AgAu5S2 (Immm)
functional: ML-r2SCAN meta-GGA
imaginary part of the interband dielectric function at 5 eV: 7.50

Sr2La4Y18Sn5Pd6 (P1)
functional: ML-r2SCAN meta-GGA
imaginary part of the interband dielectric function at 5 eV: 6.62

Nb3MoTe2 (P4mm)
functional: ML-r2SCAN meta-GGA
imaginary part of the interband dielectric function at 5 eV: 12.1

CaPd2In9 (P6/mmm)
functional: ML-r2SCAN meta-GGA
imaginary part of the interband dielectric function at 5 eV: 3.68

CaIrGe2 (Cmcm, no. 63)
functional: ML-r2SCAN meta-GGA
imaginary part of the interband dielectric function at 5 eV: 7.84

Mg3Ge (I4/mmm, no. 139)
functional: ML-r2SCAN meta-GGA
imaginary part of the interband dielectric function at 5 eV: 2.72

CsCuZrTe2S (Cmcm, no. 63)
functional: ML-r2SCAN+rVV10
imaginary part of the interband dielectric function at 5 eV: 6.81

Ni9Si (Cmmm, no. 65)
functional: ML-r2SCAN meta-GGA
imaginary part of the interband dielectric function at 5 eV: 5.78

V3Mn4Si (R-3m, no. 166)
functional: ML-r2SCAN meta-GGA
imaginary part of the interband dielectric function at 5 eV: 10.2

Y2Au4Sn3Mg (P-4m2, no. 115)
functional: ML-r2SCAN meta-GGA
imaginary part of the interband dielectric function at 5 eV: 6.08

Al3As2Pd3Ru3Rh (P-42m, no. 111)
functional: ML-r2SCAN meta-GGA
imaginary part of the interband dielectric function at 5 eV: 7.46

HfGa3 (P63/mmc, no. 194)
functional: ML-r2SCAN meta-GGA
imaginary part of the interband dielectric function at 5 eV: 11.9

Mg2Sc4CuNi3Pt9 (Immm, no. 71)
functional: ML-r2SCAN meta-GGA
imaginary part of the interband dielectric function at 5 eV: 8.6

CaZrPd6 (P4/mmm, no. 123)
functional: ML-r2SCAN meta-GGA
imaginary part of the interband dielectric function at 5 eV: 7.76

LaRh3Ga2 (P6/mmm)
functional: ML-r2SCAN meta-GGA
imaginary part of the interband dielectric function at 5 eV: 7.36

Mg4RhAg3 (P4/mmm)
functional: ML-r2SCAN meta-GGA
imaginary part of the interband dielectric function at 5 eV: 2.94